Surrogate-model predictions for materials that may not exist.

ML-r²SCAN+rVV10 run on Rb2HgTeS (P3m1), at 300 K finished: heat capacity weighted anharmonic linewidth percent of frequency = 6.09
ML-DFT-r2SCAN run on Ti2RuCo5Ir2 (P4/mbm) finished: Poisson ratio = 0.310
ML-DFT-r2SCAN run on YNiIr2 (Cmcm) finished: universal anisotropy index = 0.37
ML-DFT-r2SCAN run on V3GaH2 (P6222) finished: reflectance (650 nm) = 53.4 %